Estimated by a model fitted to DFT

4H-SiC in P63mc, Pd replacing a Si atom next to Ta on the C site
functional: surrogate HSE06
defect-pair binding energy for Pd_Si(0) + Ta_C(+1) → Pd_Si–Ta_C(+1): 1.48 eV

Hf0.5Zr0.5O2 in hafnia's polar orthorhombic form, with Hf and Zr in alternate (001) planes, nearest-neighbor pair of a cobalt interstitial and sodium in place of one zirconium atom
functional: ML-HSE06
defect-pair binding energy for Na_Zr(-3) + Co_i(-1) → Na_Zr–Co_i(-4): 0.18 eV

hafnon (HfSiO4), nearest-neighbour configuration of a single Be interstitial and S on the O sublattice
functional: estimated HSE06
charge-neutral pair binding energy: 0.55 eV

bixbyite In2O3 in Ia-3, S on the O site paired with a missing O atom
functional: ML-estimated HSE06
energy released by the reaction S_O(0) + v_O(+2) → S_O–v_O(+2): 0.54 eV

2H-WSe2 in P63/mmc, C on the Se sublattice with substitutional P on the Se site as its nearest neighbour
functional: ML-HSE06
binding energy with the Fermi level at the conduction band's bottom: -0.38 eV

diamond-cubic Ge, Te on Ge's site next to a vacancy of Ge
functional: ML-estimated HSE06
neutral-state association energy: 3.06 eV

orthorhombic Si2N2O, As at an O site next to Ga replacing a Si atom
functional: ML-estimated HSE06
charge-conserving binding energy for As_O(+1) + Ga_Si(0) → As_O–Ga_Si(+1): 2.24 eV

anatase TiO2, nearest-neighbor pair of the Ti vacancy and B at a Ti site
functional: estimated HSE06
energy lowering upon pairing, B_Ti(+1) + v_Ti(0) → B_Ti–v_Ti(+1): 1.16 eV

diamond (C), Be on C's site next to interstitial F
functional: surrogate HSE06
stabilization energy of the pair in Be_C(+1) + F_i(-1) → Be_C–F_i(0): 3.48 eV

zinc-blende BN, P substituting for N adjacent to F on the N sublattice
functional: ML-estimated HSE06
binding energy (attraction positive) for F_N(+1) + P_N(0) → F_N–P_N(+1): 0.5 eV

monoclinic HfO2, interstitial N atom in the first coordination shell of the F_i defect
functional: ML-predicted HSE06
pair binding energy (F_i(-1) + N_i(-1) → F_i–N_i(-2)): 0.18 eV

wurtzite ZnO, 1NN complex of an interstitial Co atom with an extra Fe atom between lattice sites
functional: surrogate HSE06
binding energy of the +2 complex: -0.3 eV